# Output of a DFT surrogate for known or invented materials (not simulated directly)

ML-r²SCAN run on Ga9AlMg4Sr6 (C2/m) finished: elastic constant C44 = 31.4 GPa
ML-r2SCAN+rVV10 shifted to the HSE06 gap run on RbHfBr6 (C2/m) finished: n at 589 nm = 2.03
ML-r2SCAN+rVV10 and r2SCAN run on Ga7S10 (R32) finished: averaged LO-phonon energy ELO = 33.4 meV
ML-r²SCAN run on Rh5MgSc6 (P4/mmm) finished: ρ0λ product = 19.5 ×10⁻¹⁶ Ω m²